compound; functional; remark; work of separation W_sep [J/m²]
rhombohedral KYS2(10-14)/trigonal MgCl2(0001) interface; ML-r2SCAN+rVV10; this method failed a lab check; 0.25
AuCu3-type TmIn3(100)/cubic SnTe(100) interface; ML-r2SCAN+rVV10; this method failed a lab check; 1.10
C2/c Cu6Sn5(001) on F-43m ZnS(100); ML-r2SCAN+rVV10; this method failed a lab check; 1.01
C15 YPt2(111)/hexagonal MoS2(0001) interface; ML-r2SCAN+rVV10; this method failed a lab check; 1.49
monoclinic TaSb2(20-1)/trigonal Ge2Sb2Te5(0001) interface; ML-r2SCAN+rVV10; this method failed a lab check; 0.39
tetragonal Ga2AsP(112) [zincblende (110)]/tetragonal ZrAl3(001) interface; ML-r2SCAN+rVV10; this method failed a lab check; 1.82
bcc Nb(111)/orthorhombic Sr2Ge(001) interface; ML-r2SCAN+rVV10; this method failed a lab check; 1.87
tetragonal XeIF7(001)/hexagonal ZnO(11-20) interface; ML-r2SCAN+rVV10; this method failed a lab check; 0.26
cubic KCl(100)/cubic ScAuSn(110) interface; ML-r2SCAN+rVV10; this method failed a lab check; 0.53
hexagonal K3P(10-10)/cubic CaO(100) interface; ML-r2SCAN+rVV10; this method failed a lab check; 0.27
Im-3m Na(110) on Pa-3 MgSe2(100); ML-r2SCAN+rVV10; this method failed a lab check; 1.56
hexagonal K3Bi(0001)/chalcopyrite AgAlTe2(110) interface; ML-r2SCAN+rVV10; this method failed a lab check; 0.48
hexagonal Sr(0001)/orthorhombic Zn2SnO4(010) [spinel (110)] interface, fit 2; ML-r2SCAN+rVV10; this method failed a lab check; 3.44
orthorhombic W2C(101)/ferroelectric orthorhombic ZrO2(110) interface, fit 2; ML-r2SCAN+rVV10; this method failed a lab check; 2.66
cubic CsPbF3(100)/orthorhombic HfGeTe4(010) interface, fit 2; ML-r2SCAN+rVV10; this method failed a lab check; 0.23
Pmn21 Cu2MgSiS4(010) on R-3m KErS2(0001); ML-r2SCAN+rVV10; this method failed a lab check; 0.19
monoclinic CoGe(110)/hexagonal PtSn(10-10) interface; ML-r2SCAN+rVV10; this method failed a lab check; 2.38
hexagonal La(0001)/orthorhombic BaGeO3(001) interface; ML-r2SCAN+rVV10; this method failed a lab check; 0.98
tetragonal NbPd3(101)/tetragonal SnO2(100) interface, fit 2; ML-r2SCAN+rVV10; this method failed a lab check; 3.51
cubic Xe(100)/orthorhombic Cu2SnTe3(010) interface; ML-r2SCAN+rVV10; this method failed a lab check; 0.14
trigonal Ni2In3(0001)/monoclinic BeP2(11-1) interface; ML-r2SCAN+rVV10; this method failed a lab check; 1.30
tetragonal Ba3SiO5(001)/c-BN(100) interface; ML-r2SCAN+rVV10; this method failed a lab check; 2.36
R-3m PtCoO2(0001) on P-3m1 TiTe2(0001), fit 2; ML-r2SCAN+rVV10; this method failed a lab check; 2.58
hexagonal BN(0001)/orthorhombic LaYO3(100) interface; ML-r2SCAN+rVV10; this method failed a lab check; 0.45
F-43m GaSb(110) on Amm2 BaTiO3(010); ML-r2SCAN+rVV10; this method failed a lab check; 0.74
cubic ZrRu(100)/rhombohedral B6As(10-11) interface; ML-r2SCAN+rVV10; this method failed a lab check; 3.99
Fm-3m Al(111) on Pm-3m LiTl(110); ML-r2SCAN+rVV10; this method failed a lab check; 1.25
Pnma SnS(100) on P63/mmc MoSe2(0001), fit 2; ML-r2SCAN+rVV10; this method failed a lab check; 0.35
cubic Pd13Te3(100)/cubic antiperovskite Ca3PN(110) interface; ML-r2SCAN+rVV10; this method failed a lab check; 2.08
bcc Mo(110)/anti-Ruddlesden-Popper Ca4P2O(001) interface; ML-r2SCAN+rVV10; this method failed a lab check; 1.54
tetragonal ZnF2(110)/B27-TiB(210) interface; ML-r2SCAN+rVV10; this method failed a lab check; 1.90
hexagonal CuScO2(10-10)/trigonal SrMg2N2(0001) interface; ML-r2SCAN+rVV10; this method failed a lab check; 1.07